Estimated by a model fitted to DFT

We ran estimated r²SCAN+rVV10 on BiInO3 (110) [Pna2_1]/BaMg2P2 (10-11) [P-3m1] and found that its work of separation is 1.01 J/m².

We ran estimated r²SCAN+rVV10 on C2/c Ta6S(001) on Fd-3m LaNi2(110) and found that its work of separation is 3.85 J/m².

We ran estimated r²SCAN+rVV10 on Na2PtO2 (011) [Immm]/Cu2CdGeS4 (110) [Pmn2_1] and found that its work of separation is 0.64 J/m².

When Pm-3m ZrRu(100) on I-42m Cu2ZnGeS4(001) is calculated with estimated r²SCAN+rVV10 (remark: this method failed a lab check: work of separation), the work of separation is 3.01 J/m².

When Ta2GaC (0001) [P6_3/mmc]/Nd (0001) [P6_3/mmc] is calculated with estimated r²SCAN+rVV10, the work of separation is 3.28 J/m².

When R-3m Bi4Se3(0001) on Fm-3m Au(100) is calculated with estimated r²SCAN+rVV10, the work of separation is 1.1 J/m².

When CaNb2O6 (010) [Pbcn]/CaF2 (110) [Fm-3m] is calculated with estimated r²SCAN+rVV10, the work of separation is 1.04 J/m².

We ran estimated r²SCAN+rVV10 on SrZnF4 (112) [I4_1/a]/ThSe2 (001) [Pnma] and found that its work of separation is 1.24 J/m².